Machine-learning estimates for known or invented materials (not calculations)

- amorphous Si76Al24 oxynitride with 66% N: ML-r²SCAN+rVV10 (remark: a learned potential made the glass) formation energy relative to the pure elements -1.70 eV per atom
- TaV5C6 in C2/m: ML-DFT-r2SCAN shear modulus 222 GPa
- LaOs2 contact to silicon(111): ML-r²SCAN with HSE06 band edges (remark: this method failed a lab check) electron injection barrier 0.39 eV
- P21/c TaON(100) on Pna21 ZnSiN2(010): ML-r²SCAN+rVV10 with HSE06 band edges ΔEv (film relative to the substrate) 0.24 eV
- technetium dinitride in P21/c, neutral Tc vacancy (V_Tc), Tc-rich: ML-DFT-r2SCAN defect formation enthalpy ΔHf 3.58 eV
- hafnium contact to indium arsenide (001): ML-DFT-r2SCAN areal energy density of the interface -0.66 J/m^2
- RuGa2 in I4/mmm, (101) surface: ML-DFT-r2SCAN surface formation energy 1.72 J/m^2
- germanium in Fd-3m, H in an interstitial position (H_i): an ML model of the study of a defect (r²SCAN, against HSE06's band edges) (remark: further charges may be stable) E_f(defect) at EF = (EV + EC)/2 for the most favorable chemical potentials 2.07 eV